Machine-learning estimates, not calculations

{"formula": "Pnma SrCaSn(001) covered by Pmmn Cu3Al(021)", "xc": "ML-estimated r2SCAN+rVV10", "remark": "this method failed a lab check: work of separation", "work of separation [J/m²]": 1.73}
{"formula": "Fm-3m K2O(111) covered by Fd-3m YIr2(111)", "xc": "ML-estimated r2SCAN+rVV10", "remark": "this method failed a lab check: work of separation", "work of separation [J/m²]": 1.58}
{"formula": "Fm-3m CsF(100) covered by Fm-3m HgPo(110)", "xc": "ML-estimated r2SCAN+rVV10", "remark": "this method failed a lab check: work of separation", "work of separation [J/m²]": 0.28}
{"formula": "Pm-3m LaMg(100) on P-6m2 LiPd(10-10)", "xc": "ML-estimated r2SCAN+rVV10", "work of separation [J/m²]": 2.83}